Properties predicted by machine learning for materials that may not exist (not calculations).

ML-r2SCAN run on Ti3CrIr2 intermetallic [P4/mmm, #123] finished: Drude plasma frequency = 3.6 eV
ML-r2SCAN run on Ga6Mo3Ru [P21/m] finished: Drude plasma frequency = 2.3 eV
ML-r2SCAN run on Sm28Y4Mg3TiGa21Mo7 [I4/mmm, #139] finished: Drude plasma frequency = 1.5 eV
ML-r2SCAN+U run on bismuth zinc oxide BiZn7O12 [R3m, #160] finished: Drude plasma frequency = 1.3 eV
ML-r2SCAN run on MnGa3Pt3Au intermetallic [P4/mmm, #123] finished: Drude plasma frequency = 5.7 eV
ML-r2SCAN run on MgSn5Pt6 [Immm] finished: Drude plasma frequency = 5.4 eV
ML-r2SCAN run on La2Pd5Zn intermetallic [I4mm, #107] finished: Drude plasma frequency = 2.7 eV
ML-r2SCAN run on NpUFe2Ge12Pt4 [P-3m1, #164] finished: Drude plasma frequency = 2.1 eV
ML-r2SCAN run on lanthanum hafnium selenide La4HfSe5 [I4, #79] finished: Drude plasma frequency = 4.3 eV
ML-r2SCAN run on TbFe4Zn8 [I4/mmm] finished: Drude plasma frequency = 3.8 eV
ML-r2SCAN run on HfNbMoPd [P4mm] finished: Drude plasma frequency = 4.7 eV
ML-r2SCAN run on Ca2Zn9Sn intermetallic [P4/mmm, #123] finished: Drude plasma frequency = 5.4 eV
ML-r2SCAN run on Sr6Rh2Au intermetallic [P-31m, #162] finished: Drude plasma frequency = 2.4 eV
ML-r2SCAN run on Pd9Zn3B [P-3m1] finished: Drude plasma frequency = 4.2 eV
ML-r2SCAN run on Hf3Pt intermetallic [C2/c, #15] finished: Drude plasma frequency = 2.4 eV
ML-r2SCAN run on barium ytterbium aluminum oxide Ba2YbAl2O6 [R-3m, #166] finished: Drude plasma frequency = 0.5 eV